Rough figures, taken from calculations and perturbed at random

- m-zirconium oxide, Y_Zr–Sc_Zr pair: approximate HSE06 hybrid DFT (remark: the host may rearrange around Sc_Zr–Y_Zr(0)) binding energy (> 0 is attractive) for (Sc_Zr–Y_Zr)⁰ from Sc_Zr⁰ + Y_Zr⁰ 1.17 eV
- wurtzite aluminum nitride, Vac_N–Ge_Al pair: approximate HSE06 hybrid DFT (remark: Ge_Al–v_N(-4) may not be converged) binding energy (> 0 is attractive) for (Ge_Al–Vac_N)⁴⁻ from Ge_Al⁻ + Vac_N²⁻ + e⁻ 3.09 eV
- diamond cubic silicon in Fd3̄m, No. 227, Niᵢ–Se_Si pair: approximate HSE06 hybrid DFT binding energy (> 0 is attractive) for (Se_Si–Niᵢ)⁰ from Se_Si⁰ + Niᵢ⁰ 0.7 eV
- β-Ga2O3 in C2/m, C on O's site next to interstitial Ga: approximate HSE06 hybrid DFT (remark: C_O–Ga_i(+7) may not be converged) binding energy (> 0 is attractive) for (C_O–Gaᵢ)⁷⁺ from C_O⁴⁺ + Gaᵢ³⁺ -2.49 eV